Rough figures, taken from calculations and perturbed at random.

The predicted segregation energy (from the interior of GaAs) for Zn replacing Al or Ga at the interface of Al₀.₅Ga₀.₅As grown on GaAs(001) (impurity sheet density 0.78×10¹⁴ cm⁻²), using approximate r²SCAN, is 0.04 eV.
[approximate r²SCAN] The segregation energy (from the interior of Si0.5Ge0.5) for F as an interstitial at the interface of Si0.5Ge0.5 on Si(110) (0.6×10¹⁴ per cm²) (remark: the alloy is an ordered stand-in) is about 0.01 eV.
What does approximate r²SCAN give for the segregation energy (from the interior of GaAs) of Si replacing Ga or In at the interface of In₀.₅Ga₀.₅P grown on GaAs(001) (impurity sheet density 0.78×10¹⁴ cm⁻²)? -0.1 eV.
For interfacial N-site Bi in the AlN/GaN(0001) heterostructure (impurity sheet density 2.85×10¹⁴ cm⁻²), the segregation energy (from the interior of GaN) expected from approximate r²SCAN is about -0.05 eV.
The segregation energy (from the interior of Si) obtained with approximate HSE for antimony substituted for germanium or silicon at the interface of Si₀.₅Ge₀.₅ grown on Si(110) (impurity sheet density 1.19×10¹⁴ cm⁻²) (remark: the alloy is an ordered stand-in) is about -0.01 eV.
For the segregation energy (from the interior of Al0.25Ga0.75N) of Cu_i at the Al₀.₂₅Ga₀.₇₅N/GaN(0001) heterointerface (impurity sheet density 0.95×10¹⁴ cm⁻²), approximate r²SCAN yields about -0.01 eV.
The approximate HSE value of the segregation energy (from the interior of Ge) for interstitial bromine at the interface of germanium grown on (110)-oriented silicon (impurity sheet density 1.59×10¹⁴ cm⁻²) (remark: another sort of site lies lower) is -0.07 eV.
For the Si-on-Si₀.₇₅Ge₀.₂₅(001) heterojunction with N incorporated on an interfacial Ge or Si lattice site (impurity sheet density 1.66×10¹⁴ cm⁻²) (remark: another sort of site lies lower; the alloy is an ordered stand-in; a nearly equal site gives another shift), the segregation energy (from the interior of Si) expected from approximate r²SCAN is -0.15 eV.
The table lists the approximate HSE segregation energy (from the interior of GaAs) for P in place of As at the interface of AlAs on GaAs(001) (1.56×10¹⁴ per cm²) as about -0.2 eV.
The value we adopt for the approximate HSE segregation energy (from the interior of InP) of Be replacing Al or In at the interface of In₀.₅Al₀.₅As grown on InP(001) (impurity sheet density 1.43×10¹⁴ cm⁻²) is about -0.15 eV.
Within approximate HSE, the segregation energy (from the interior of Al0.25Ga0.75N) for Cl_i at the Al₀.₂₅Ga₀.₇₅N/GaN(0001) heterointerface (impurity sheet density 2.85×10¹⁴ cm⁻²) (remark: a nearly equal site gives another shift) comes to -0.08 eV.
Evaluating the segregation energy (from the interior of Si) for interstitial sodium at the interface of Si₀.₇₅Ge₀.₂₅ grown on (001)-oriented silicon (impurity sheet density 0.84×10¹⁴ cm⁻²) (remark: the alloy is an ordered stand-in) with approximate r²SCAN gives -0.21 eV.
In approximate HSE, the segregation energy (from the interior of Al0.25Ga0.75N) associated with Se in place of N at the interface of Al0.25Ga0.75N on GaN(0001) (2.85×10¹⁴ per cm²) is -0.2 eV.
The approximate HSE result for the segregation energy (from the interior of InP) of S replacing As or P at the interface of In₀.₅Ga₀.₅As grown on InP(001) (impurity sheet density 1.43×10¹⁴ cm⁻²) is about -0.1 eV.
If you need the segregation energy (from the interior of In0.25Ga0.75As) for Ge in place of Ga or In at the interface of In0.25Ga0.75As on GaAs(001) (0.78×10¹⁴ per cm²), approximate r²SCAN gives about 0.12 eV.
Note that the approximate r²SCAN segregation energy (from the interior of Si) for Te in place of Ge or Si at the interface of Si0.75Ge0.25 on Si(110) (0.6×10¹⁴ per cm²) (remark: the alloy is an ordered stand-in) is about 0.0 eV.
